Output of a DFT surrogate for known or invented materials:

triclinic C$_{14}$H$_6$N$_2$O$_4$ [P$\bar{1}$], N_H–H_N double antisite, charge: 0 by ML-r²SCAN => antisite pair formation energy (nearby sites) 0.42 eV